Estimated by a model fitted to DFT

According to ML-HSE06, rhenium in place of one hafnium atom next to interstitial cobalt in o-HfO2 (Pca21) (remark: shallow levels aren't counted) has a E(-3/-4) − E_VBM of 5.36 eV.
According to ML-HSE06, a complex of the Cu_i defect and a single Ge atom replacing Al at nearest-neighbour separation in α-Al2O3 (remark: shallow levels aren't counted) has a thermodynamic +4/+3 level above the valence band of 0.25 eV.